Surrogate-model predictions

## BN in P63/mmc, Cr atom at an interstitial site, q = 0, hexagonal
ML-predicted r2SCAN results
kinetic barrier to long-range diffusion: 0.25 eV

## AlN in P63mc, +2 state of mobile interstitial He, wurtzite
surrogate HSE06 results
migration barrier: 1.96 eV

## HfO2 in Pca21, Cd migration by the vacancy mechanism, polar orthorhombic, on Hf's site, paired with a vacancy of Hf, charge -6
ML-r2SCAN results
migration barrier: 2.3 eV

## Al2O3, interstitial As atom in the +1 charge state, corundum
ML-estimated r2SCAN results
migration barrier: 2.17 eV

## 3C-SiC, Nb_i in charge state +5
ML-predicted r2SCAN results
diffusion barrier: 3.35 eV

## GeO2 in P42/mnm, Se interstitial with charge 0, rutile
estimated r2SCAN results
long-range migration barrier: 0.73 eV

## SnO2 in P42/mnm, interstitial Pd diffusion, rutile, charge 0
surrogate HSE06 results
migration barrier: 0.39 eV

## BeO in P63mc, C_O bound to a nearest-neighbour O vacancy in charge state 0, wurtzite
ML-predicted HSE06 results
migration barrier: 3.09 eV